Estimates for ideal, clean interfaces

Crystal	Functional	Remark	Result
cubic YAg(110) on a cubic GaSb(110) substrate	ML-estimated r2SCAN+rVV10	this method failed a lab check: work of separation	ideal work of separation (W_sep) 1.91 J/m2
cubic AuZn(111) on a cubic FeS2(100) substrate	ML-estimated r2SCAN+rVV10	this method failed a lab check: work of separation	ideal work of separation (W_sep) 1.19 J/m2
cubic NdCd(110) on a trigonal SnSe2(0001) substrate	ML-estimated r2SCAN+rVV10	this method failed a lab check: work of separation	ideal work of separation (W_sep) 2 J/m2
MoN(10−11)/Sc(0001) interface	ML-estimated r2SCAN+rVV10	this method has passed no lab check, and failed one on pairs that react	separation work 4.11 J/m2
R-3m Y2C(10-14) on P42/nmc HfO2(001)	ML-estimated r2SCAN+rVV10	this method failed a lab check: work of separation	ideal work of separation (W_sep) 1.96 J/m2
P6/mmm La10Si8O3(10-10) on C2/m NbSb2(10-1)	ML-estimated r2SCAN+rVV10	-	ideal work of separation (W_sep) 1.71 J/m2
cubic TbHg(111) on a tetragonal V5Si3(101) substrate	ML-estimated r2SCAN+rVV10	-	ideal work of separation (W_sep) 3.15 J/m2
cubic Ir2P(111) on a hexagonal Pt2Si3(0001) substrate	ML-estimated r2SCAN+rVV10	-	ideal work of separation (W_sep) 3.98 J/m2